Output of a DFT surrogate (not first-principles results):

When Ni₂Rh₂Y₂C [C2/m] is calculated with ML-r2SCAN, the elastic tensor component C13 is 109 GPa.

We ran ML-r2SCAN on Ca₅P₃O₁₂I [P6₃/m] and found that its elastic tensor component C13 is 47 GPa.

When KBa3AlO6 [R-3c] is calculated with ML-r2SCAN, the elastic tensor component C13 is 49 GPa.

We ran ML-r2SCAN+rVV10 on Hg₃SnAg₃Te₄S₃ [C2] and found that its elastic tensor component C13 is 39 GPa.

We ran ML-r2SCAN on Na₃AlC₆N₆ [P2₁/c] and found that its elastic tensor component C13 is 15 GPa.

We ran ML-r2SCAN on AlPd₃Hf₂ [P6₃/mmc] and found that its elastic tensor component C13 is 109 GPa.

When La7Co2Mg3 [P4/nmm] is calculated with ML-r2SCAN, the elastic tensor component C13 is 24 GPa.

We ran ML-r2SCAN+U on NiTi₂O₁₀V₂ [P2₁/c] and found that its elastic tensor component C13 is 87 GPa.

When Al₂InSi₂ [P4/nmm] is calculated with ML-r2SCAN, the elastic tensor component C13 is 47 GPa.

When MoSe₃ [P4̄2₁m] is calculated with ML-r2SCAN, the elastic tensor component C13 is 12 GPa.

When NiCo₂V₂O₈ [P2₁] is calculated with ML-r2SCAN+U, the elastic tensor component C13 is 90 GPa.

We ran ML-r2SCAN on Rh₃Ni₃V₂Sc₃ [I4mm] and found that its elastic tensor component C13 is 128 GPa.